formula	space group	theory	plasma frequency [eV]
Pt2Ni4AgZn3	P-4m2	ML-DFT-r2SCAN	4.63
Y4CuGa12	Im-3m	ML-DFT-r2SCAN	4.30
MgPdCuAu	F-43m	ML-DFT-r2SCAN	7.66
ZrCaAlSi	Fm-3m	ML-DFT-r2SCAN	4.26